Machine-learning estimates for possibly hypothetical materials.

[ML-r2SCAN+U shifted to the HSE06 gap] orthorhombic Co6In4Sc10O35 [P2221]: direct absorption onset at α = 1 μm⁻¹ = 1.85 eV
[ML-r2SCAN+rVV10 shifted to the HSE06 gap] monoclinic Rb2Li2Cu2PoRh2Br18 [P21]: direct absorption onset at α = 1 μm⁻¹ = 1.81 eV
[ML-r2SCAN shifted to the HSE06 gap] rhombohedral YNb3As6Se24 [R3]: direct absorption onset at α = 1 μm⁻¹ = 1.59 eV
[ML-r2SCAN shifted to the HSE06 gap] monoclinic CoAgH3BP2O10 [C2/c]: direct absorption onset at α = 1 μm⁻¹ = 4.90 eV
[ML-r2SCAN+rVV10 shifted to the HSE06 gap] K2TcCl6 [P-1]: direct absorption onset at α = 1 μm⁻¹ = 3.26 eV
[ML-r2SCAN shifted to the HSE06 gap + SOC] K2Pb3(GeO3)3F2 [P63/mmc]: direct absorption onset at α = 1 μm⁻¹ = 4.29 eV
[ML-r2SCAN+rVV10 shifted to the HSE06 gap] orthorhombic KYSrTe3 [Cmcm]: direct absorption onset at α = 1 μm⁻¹ = 2.46 eV
[ML-r2SCAN+rVV10 shifted to the HSE06 gap] MgCdTe2 [P21/c]: direct absorption onset at α = 1 μm⁻¹ = 2.51 eV
[ML-r2SCAN+rVV10 shifted to the HSE06 gap] monoclinic LiLaSrS3 [P21/m]: direct absorption onset at α = 1 μm⁻¹ = 3.29 eV
[ML-r2SCAN shifted to the HSE06 gap] tetragonal InLi2BS4 [I-4]: direct absorption onset at α = 1 μm⁻¹ = 4.03 eV
[ML-r2SCAN+rVV10 shifted to the HSE06 gap] C26H22Cl4O4 [P1]: direct absorption onset at α = 1 μm⁻¹ = 1.96 eV
[ML-r2SCAN+U shifted to the HSE06 gap] triclinic Pa3Cr2TaSi6O24 [P1]: direct absorption onset at α = 1 μm⁻¹ = 2.25 eV
[ML-r2SCAN+U shifted to the HSE06 gap] monoclinic Sc2FeP3O12 [C2/c]: direct absorption onset at α = 1 μm⁻¹ = 3.77 eV
[ML-r2SCAN+rVV10 shifted to the HSE06 gap] tetragonal YOF (yttrium oxide fluoride) [P4/nmm]: direct absorption onset at α = 1 μm⁻¹ = 6.98 eV
[ML-r2SCAN shifted to the HSE06 gap] orthorhombic La3ONTe2 [Pnma]: direct absorption onset at α = 1 μm⁻¹ = 2.18 eV
[ML-r2SCAN shifted to the HSE06 gap] orthorhombic Li3GaF6 (trilithium hexafluorogallate) [Pna21]: direct absorption onset at α = 1 μm⁻¹ = 9.51 eV
[ML-r2SCAN shifted to the HSE06 gap] LiNi4Al9Si9S36 [P2]: direct absorption onset at α = 1 μm⁻¹ = 2.81 eV
[ML-r2SCAN+U shifted to the HSE06 gap] tetragonal SnCr2TlSrF11 [I4/mmm]: direct absorption onset at α = 1 μm⁻¹ = 4.45 eV
[ML-r2SCAN shifted to the HSE06 gap] trigonal Tl6Ge2O7 [P-3]: direct absorption onset at α = 1 μm⁻¹ = 2.74 eV
[ML-r2SCAN+rVV10 shifted to the HSE06 gap] orthorhombic SnSc2S4 [Pnma]: direct absorption onset at α = 1 μm⁻¹ = 2.36 eV
[ML-r2SCAN+rVV10 shifted to the HSE06 gap] orthorhombic NpCuCsSe3 [Cmcm]: direct absorption onset at α = 1 μm⁻¹ = 1.94 eV
[ML-r2SCAN+rVV10 shifted to the HSE06 gap] monoclinic Re7Li7Na7K4CsBr47 [P21]: direct absorption onset at α = 1 μm⁻¹ = 2.30 eV
[ML-r2SCAN shifted to the HSE06 gap] tetragonal TaBeBO5 [P4/nmm]: direct absorption onset at α = 1 μm⁻¹ = 5.23 eV
[ML-r2SCAN+rVV10 shifted to the HSE06 gap] monoclinic PaK2I4Cl2 [C2/m]: direct absorption onset at α = 1 μm⁻¹ = 4.24 eV